Estimates, from a fitted model

For each compound: ML-estimated band gap E_g [electron volts]; ML-estimated enthalpy of formation ΔH_f [eV/atom]; ML-estimated thermal conductivity [W/m·K]; ML-estimated static dielectric constant
AgCd₃SbS₆: 2.0 -0.47 0.63 15.0
Bi₆.₅₈V₀.₄₂O₅F₁₁: 3.3 -2.16 0.83 30.3
Mn0.98Cu1.845Ag0.205Sn0.99Se4 (I-42m): 1.2 -0.45 1.81 12.2
Ga0.22In1.78Se3: 1.9 -0.65 1.07 12.1
CsCuHSO₅: 3.0 -1.54 1.65 6.6
Cd₀.₉₈In₀.₀₂Se: 1.8 -0.72 5.2 9.8
Mn₄As₂Cl₃: 2.2 -0.92 2.07 11.2
Ba2BrN: 1.9 -1.52 1.22 24.6
Cu₀.₈₈Ga₀.₈₁₅Ge₀.₁₆₄₉Zr₀.₀₀₅₁S₂: 2.2 -0.69 2.64 9.5
ZnCl₁.₆I₀.₄: 5.3 -1.28 1.11 5.5
Ba₂FeBiSe₅: 0.71 -1.23 0.71 23.4
Ni(SbSe2)2: 0.49 -0.30 1.04 36.6
Cd1.92Ca0.08Si: 0.65 0.00 3.90 25.0
KLa₀.₈Nd₀.₂GeO₄: 5.4 -2.77 1.79 13.6
Ga2Ge0.96Sn0.04Te: 0.9 -0.27 4.34 15.5
AlAs0.8P0.2 (F-43m): 2.1 -0.65 27.9 10.1